formula  space group  theory  C11 [GPa]
Hf3TaN  No. 221  ML-r²SCAN  289
Cu3BaMn2O8  No. 99  ML-r2SCAN+U  251
BiZnO2F  No. 11  ML-r²SCAN  100
ScO  Fm-3m  ML-r²SCAN  404
Ti4GeSnC2  P-6m2  ML-r²SCAN  295
CaMgSrF6  Cm  ML-r2SCAN+U  124
SrPdAuZn2  No. 129  ML-r²SCAN  101
MoRh5Ag2  I4/mmm  ML-r²SCAN  325
In2Sn2Sb3  No. 166  ML-r²SCAN  82
Y2Si5  No. 166  ML-r²SCAN  151
In8Si3As3Ir2  No. 119  ML-r²SCAN  126
La2AuO2  No. 139  ML-r²SCAN  128